Machine-learning estimates, not calculations

Compound, Functional, Remark, Result
film of tetragonal CuAl2(101) on hexagonal Tb(10-10), surrogate r2SCAN+rVV10, -, separation work 2.83 J m⁻²
Pnma NiGe(101) on R-3 Y6WO12(11-20), surrogate r2SCAN+rVV10, this method failed a lab check: work of separation, separation work 1.08 J m⁻²
film of orthorhombic AuSn4(110) on B2 PrMg(110), surrogate r2SCAN+rVV10, -, separation work 1.99 J m⁻²
film of cubic LuPd(100) on cubic ScSe(100), surrogate r2SCAN+rVV10, -, separation work 1.46 J m⁻²
film of cubic KBr(100) on trigonal CaSb2O6(10-12), surrogate r2SCAN+rVV10, -, separation work 0.42 J m⁻²
film of hexagonal Ho(10-10) on orthorhombic GaO2H(100), surrogate r2SCAN+rVV10, this method failed a lab check: work of separation, separation work 2.52 J m⁻²
film of tetragonal Hf5Te4(110) on fcc Rh(100), surrogate r2SCAN+rVV10, -, separation work 2.92 J m⁻²
film of hexagonal V2AlC(0001) on cubic Ir3Ge7(110), surrogate r2SCAN+rVV10, -, separation work 4.13 J m⁻²
P63/mmc AlTi4N3(0001) on Fm-3m Rb2Te(111), surrogate r2SCAN+rVV10, this method failed a lab check: work of separation, separation work 0.94 J m⁻²
Sc(0001) bonded to C49-structured TiSi2(001), surrogate r2SCAN+rVV10, "this method has passed no lab check, and failed one on pairs that react", ideal work of separation (W_sep) 3.53 J m⁻²
film of orthorhombic SrHfO3(101) on tetragonal ThOS(001), surrogate r2SCAN+rVV10, -, separation work 1 J m⁻²
Fd-3m PrPt2(100) on P213 ZrOS(100), surrogate r2SCAN+rVV10, this method failed a lab check: work of separation, separation work 3.09 J m⁻²
film of δ-Ni2Si(001) on orthorhombic ZrGe2(010), surrogate r2SCAN+rVV10, -, separation work 3.53 J m⁻²
film of orthorhombic RuB2(110) on wurtzite CuI(10-10), surrogate r2SCAN+rVV10, this method failed a lab check: work of separation, separation work 1.01 J m⁻²
Fm-3m Co(111) on P63/mmc Zn(0001), surrogate r2SCAN+rVV10, -, separation work 3.02 J m⁻²
Al(111) bonded to Ta-ended tungsten carbide-structured TaN(0001), surrogate r2SCAN+rVV10, "this method has passed no lab check, and failed one on pairs that react", ideal work of separation (W_sep) 4.42 J m⁻²